We used a machine-learned model to estimate what the named method would give for every value below; these are not calculations or measurements. Some random noise has been added.

Property: neutral-state binding energy; system: a single tungsten atom replacing Mo as a nearest neighbour of the nickel adatom in MoS₂ monolayer; surrogate HSE06 hybrid DFT value: 1.51 eV.
System: Au_i–Hf_W in 2H-WS2; functional: surrogate HSE06 hybrid DFT; binding energy E_b for neutral pair from neutral constituents (energy released on pairing): about 1.1 eV.
Modelling interstitial zirconium next to a vacant carbon site in 4H-SiC with surrogate HSE06 hybrid DFT, one finds that the E_bind (positive if bound) for neutral pair from neutral constituents is about 4.4 eV.
Applied to Tl(0001) deposited over 1.4e15 atoms/cm² of sulfur on baddeleyite-structured ZrO₂(1̄11) (remark: this method failed a lab check: a work of adhesion's change between two substrates), surrogate r2SCAN+rVV10 gives the relaxed separation energy per unit area as about 0.5 J m⁻².
With exchange and correlation described by surrogate r2SCAN+rVV10, the separation energy per unit area (after relaxation, impurity kept on the side that minimizes the energy) for Fe(110) bonded to O-terminated PdCoO₂(0001) with 10.2 atoms/nm² of chlorine in between (remark: this method has passed no lab check, and failed one on pairs that react) is about 0.5 J m⁻².
Within the surrogate r2SCAN meta-GGA approximation, the relaxed separation work for the interface between In(101) and TiSi(001) containing 13.6 manganese atoms per square nanometre (remark: not checked against measurements) takes the value 2.6 J m⁻².
For the segregation energy (negative when the best interface site is more stable than a site inside the semiconductor) for the Ti_i defect at the interface that Si(111) forms with HfRh₃ (relaxed from COD 1537856) (remark: an idealized interface), the surrogate r2SCAN meta-GGA value is -2.3 eV.
For N on O's site next to interstitial Nb in rutile SnO2 (P42/mnm), we find the surrogate HSE06 hybrid DFT E_bind for neutral pair from neutral constituents (positive = bound) to be 3.8 eV.
In the surrogate r2SCAN meta-GGA description of W(110) in contact with NbO(110) across an interface containing chlorine at a dose of 3.0e14 cm^-2 (remark: not checked against measurements), the relaxed separation work (lower of the values for leaving the impurity on the film or on the substrate) is 1.4 J m⁻².
Checked the surrogate HSE06 hybrid DFT binding energy (positive if they attract) (between neutral defects) for O on F's site next to interstitial Ti in CaF2 (Fm-3m) and got about 7.1 eV.
What does surrogate HSE06 hybrid DFT give for the E_bind for neutral defects (energy released on pairing) of the Ag-B pair (Ag_i–B_i) in zinc-blende GaAs (F-43m)? about 0.8 eV.
For the interstitial detachment energy (cost of moving the added interstitial far from the cluster, all species neutral) for the defect in diamond-cubic Ge made by adding an extra tungsten atom between lattice sites to a dopant-vacancy complex of composition Be2V, the surrogate HSE06 hybrid DFT value is 2.5 eV.
The surrogate HSE06 hybrid DFT E_b for neutral defects (positive if bound) for the gold–boron complex (Au_i–B_i) in quartz-type GeO2 is about 2.1 eV.
The surrogate HSE06 hybrid DFT number for the association energy (positive = bound) for neutral defects of the W_Ge–La_Ge pair in zincblende GeSi (long-range-ordered alloy) is 1.10 eV.
For the W(110)/NbO(110) junction incorporating chlorine at a dose of 1.4e15 cm^-2 (remark: not checked against measurements), surrogate r2SCAN meta-GGA gives the relaxed work of adhesion as about 1.49 J m⁻².
Surrogate r2SCAN meta-GGA best-site segregation energy (interface minus semiconductor interior) for the sulfur interstitial at the interface between Cd (hcp) and Si(001) (remark: an idealized interface): about -2.8 eV.
